Estimates for ideal, clean interfaces

We ran ML-predicted r²SCAN+rVV10 on Y₂SiO₅ (11-1) covered by Mg (10-10) (remark: this method failed a lab check: work of separation) and found that its work of separation per unit area is 0.91 J m-2.
When HfTe₃ (001) covered by FeAl₃Si₂ (001) is calculated with ML-predicted r²SCAN+rVV10, the work of separation per unit area is 0.96 J m-2.
When In (101) covered by Ti₅Te₄ (110) is calculated with ML-predicted r²SCAN+rVV10, the work of separation per unit area is 0.7 J m-2.
When P63mc CdS(10-10) on P-3m1 Nd2O2S(0001) is calculated with ML-predicted r²SCAN+rVV10, the work of separation per unit area is 0.91 J m-2.
We ran ML-predicted r²SCAN+rVV10 on Pmmn Cu3Al(100) on Pnma Ca2SiO4(110) (remark: this method failed a lab check: work of separation) and found that its work of separation per unit area is 0.64 J m-2.
When Ti₃Se₄ (10-10) covered by PtCoO₂ (01-12) is calculated with ML-predicted r²SCAN+rVV10, the work of separation per unit area is 1.81 J m-2.
We ran ML-predicted r²SCAN+rVV10 on LaPt₂ (110) covered by Yb (110) and found that its work of separation per unit area is 2.57 J m-2.
When AgInTe₂ (110) covered by YB₁₂ (110) is calculated with ML-predicted r²SCAN+rVV10 (remark: this method failed a lab check: work of separation), the work of separation per unit area is 1.45 J m-2.